| formula | space group | case | functional | remark | result |
|---|---|---|---|---|---|
| Pa4H12C14S9Br12 | Imm2 | - | ML-r²SCAN+rVV10 | - | predicted band gap 1.3 eV |
| Sc₃IrO₆ | R3̄, rhombohedral | Li incorporated on the Ir sublattice | an ML model of the study of a defect (r²SCAN, against HSE06's band edges, with one trapped carrier's self-interaction removed) | further charges may be stable | defect's formation energy in mid-gap, under the growth that favours it -1.6 eV |
| RbCuPoO₆ | P312, trigonal | - | ML-r2SCAN | - | electron effective mass 4 electron masses |
| C₃₂H₂₈F₆N₈O₄Zn | P1̄, triclinic | S incorporated on the F sublattice | ML-r²SCAN+rVV10 with HSE06 band edges | further charges may be stable | transition level above valence band (+1/0) 1.7 eV |
| Li₃AgOF₂ | C2, monoclinic | (001) slab | ML-r2SCAN | - | surface energy 0.5 J/m² |
| LuAuSCl₃ | Pc, monoclinic | (011) slab | ML-r²SCAN+rVV10 | - | ionization energy 6.7 eV |
| Pd2Rh7 | P-31m | neutral Pd vacancy, Pd-rich | ML-r2SCAN | - | formation energy 1.5 eV |
| Ba3IrO6 | P4/mnc | - | ML-r2SCAN | - | formation energy -2.2 eV per atom |
| TlInF₆ | P2₁/m, monoclinic | - | ML-r2SCAN | without LO-TO splitting | highest zone-center phonon 561 cm⁻¹ |
| W | Pm3̄n, cubic | dilute-limit Te incorporation | ML-r2SCAN | - | heat of solution from its element 3.0 eV |
| Fm-3m Ag(111) on P63/mmc InGaO3(10-10) | - | - | ML-r²SCAN+rVV10 with HSE06 band edges | this method failed a lab check | electron barrier 0.6 eV |
| C₉H₈BrFO₂ | P1̄, triclinic | - | ML-HSE06 | - | predicted band gap 4.3 eV |
| glassy Ge₀.₁₁Sb₀.₂₂S₀.₆₇ | - | - | ML-r²SCAN+D3 | a learned potential made the glass | formation energy -0.2 eV/atom |
| MgRhTl | Cmcm, orthorhombic | - | ML-r2SCAN | without LO-TO splitting | highest zone-center phonon 261 cm⁻¹ |
| non-crystalline 89SiO2-11TiO2 (mol%) | - | - | ML-HSE06 | a learned potential made the glass | predicted gap with tail states 5.4 eV |
| SrTm₂O₄ | Cmcm, orthorhombic | Ag in an interstitial position | an ML model of the study of a defect (r²SCAN, against HSE06's band edges) | further charges may be stable | defect's formation energy in mid-gap, under the growth that favours it 4.0 eV |